Machine-learning estimates, not calculations

Crystal & Method & Remark & W$_{sep}$ [J/m²] \\
\hline
hexagonal Co(10$\bar{1}$0)/cubic La(100) interface & estimated r²SCAN+rVV10 & - & 3.62 \\
Pnnm OsP2(101) on I4/mmm SnF4(001) & estimated r²SCAN+rVV10 & - & 0.61 \\
hexagonal Cd(0001)/rhombohedral RbLaO$_2$(10$\bar{1}$4) interface & estimated r²SCAN+rVV10 & this method failed a lab check: work of separation & 0.59 \\
Pm-3m CoAl(111) on I41md NbAs(101) & estimated r²SCAN+rVV10 & - & 3.69 \\
cubic TiNiSn(110)/tetragonal CsAuCl$_3$(112) interface & estimated r²SCAN+rVV10 & - & 1.89 \\
cubic ZrMo$_2$(111)/rhombohedral PtTe(0001) interface & estimated r²SCAN+rVV10 & - & 2.48 \\
tetragonal Nb$_3$Si$_2$(110)/trigonal TiSe$_2$(0001) interface & estimated r²SCAN+rVV10 & - & 1.75 \\
hexagonal LaCu$_2$(10$\bar{1}$1)/high-temperature hexagonal BaAl$_2$O$_4$(0001) interface & estimated r²SCAN+rVV10 & this method failed a lab check: work of separation & 1.59 \\